Compound; Symmetry; System; Functional; Ionisation energy [eV]
orthorhombic Ca1 Ni3 Se4(100) slab; Cmcm; from the bulk band edges; ML-HSE06; 5.53